## Sn0.55Ga0.25Zn0.1Hf0.1O1.78 glass
ML-r2SCAN+rVV10 results
remark: a learned potential made the glass
formation energy: -2.00 eV/atom

## Re3W/a-Al2O3
ML-r2SCAN meta-GGA results
remark: a learned potential made the glass; this method failed a lab check
effective work function: 4.21 eV